Formula; Symmetry; Method; Absorption cross section per particle volume (C_abs/V) for a small sphere immersed in water, 400 to 700 nm [μm²/μm³]
GdSc₄Fe₅ intermetallic; P4/m; ML-r²SCAN; 16.3
Ca₃Ni₄Ge₄ (calcium nickel germanide); I4̄3m; ML-r²SCAN; 19.4
Al₂ZnSi₂ (aluminum zinc silicide); C2/m; ML-r²SCAN; 6.70
Mg₃Ni₄Cr intermetallic; Pmmm; ML-r²SCAN; 18.5
TaAlCo intermetallic; P6₃/mmc; ML-r²SCAN; 12.1
Hf₃Nb₇Se₃N₁₀; Pca2₁; ML-r²SCAN; 11.2
Bi₇Sb₃ (bismuth antimonide); R3m; ML-r2SCAN+rVV10; 6.89
Y2NiPtGe4; Amm2; ML-r²SCAN; 15.5
LaYRh₆B₄ (lanthanum yttrium rhodium boride); Pmmm; ML-r²SCAN; 16.2
CaHf₁₅C₈N₈; Pm; ML-r²SCAN; 18.2
Y₂MnAgC (yttrium manganese silver carbide); P4/mmm; ML-r²SCAN; 19.1
MgRuSb (magnesium ruthenium antimonide); P4/nmm; ML-r2SCAN+rVV10; 13.1
LaTi2P; Cmcm; ML-r²SCAN; 16.4
BaLa2Sc4Si12W2; Cmcm; ML-r²SCAN; 12.3
ScNi₂La intermetallic; P6₃/mmc; ML-r²SCAN; 15.6
Cd2Ga2NiAg; Aem2; ML-r²SCAN; 11.8
BiIn₄CrS₈ (bismuth indium chromium sulfide); R3m; ML-r2SCAN+rVV10; 5.57
YAl₆Cu₂Au intermetallic; Pnma; ML-r²SCAN; 9.6
La₂NiPd₃Ge₄ (lanthanum nickel palladium germanide); P4̄m2; ML-r²SCAN; 23.4
Y₃Ir₄In₇ intermetallic; C2/m; ML-r²SCAN; 16.9
TiPtRh intermetallic; C2/m; ML-r²SCAN; 7.91
NdMg; Pm-3m; ML-r²SCAN; 18.5
Sc₆CoGa₅ intermetallic; Cmmm; ML-r²SCAN; 12.5
MgNb3Cu4; P4/mmm; ML-r²SCAN; 16.1